Estimates, from a fitted model

Hi all, just a reminder that the ML-estimated mean atomic volume of SrNi$_2$(FeO$_3$)$_2$ is 10.97 Å³.
Hi all, just a reminder that the ML-estimated mean atomic volume of CoGeC$_4$O$_4$F$_3$ is 16.66 Å³.